Estimated by a model fitted to DFT

## P4/mmm CoPt(001) on Cmcm VB(010)
ML-estimated r2SCAN+rVV10 results
ideal work of separation (W_sep): 5.76 J/m^2

## Fm-3m YP (100)/Im-3m Na (100) interface
ML-estimated r2SCAN+rVV10 results
ideal work of separation (W_sep): 0.66 J/m^2

## Pm-3m ScPt3 (100)/Pm-3m HfRu (100) interface
ML-estimated r2SCAN+rVV10 results
ideal work of separation (W_sep): 5.73 J/m^2

## R-3m Sb(01-15) on P6/mmm NbAu2(10-10)
ML-estimated r2SCAN+rVV10 results
ideal work of separation (W_sep): 2.49 J/m^2

## Pnma CaTiO3(010) on I-4 Cu2ZnSnS4(100)
ML-estimated r2SCAN+rVV10 results
ideal work of separation (W_sep): 0.41 J/m^2

## P4132 Nb3Al2C (100)/Fm-3m Al (110) interface
ML-estimated r2SCAN+rVV10 results
ideal work of separation (W_sep): 3.17 J/m^2

## R-3m Sb(0001) on R-3 ZnGeO3(0001)
ML-estimated r2SCAN+rVV10 results
remark: this method failed a lab check: work of separation
ideal work of separation (W_sep): 0.45 J/m^2

## I4/mmm TaNi2 (112)/Fm-3m Pt (111) interface
ML-estimated r2SCAN+rVV10 results
ideal work of separation (W_sep): 5.5 J/m^2

## I4/mmm In(101) on Pnma IrSi(101)
ML-estimated r2SCAN+rVV10 results
ideal work of separation (W_sep): 1.96 J/m^2

## Fm-3m Cu (100)/Pm-3m RbAu (100) interface
ML-estimated r2SCAN+rVV10 results
remark: this method failed a lab check: work of separation
ideal work of separation (W_sep): 1.47 J/m^2

## Fm-3m Co (111)/Pm-3m ScPd3 (111) interface
ML-estimated r2SCAN+rVV10 results
ideal work of separation (W_sep): 3.41 J/m^2

## Fd-3m NdPt2 (111)/F-43m CdTe (111)A interface
ML-estimated r2SCAN+rVV10 results
remark: this method failed a lab check: work of separation
ideal work of separation (W_sep): 1.81 J/m^2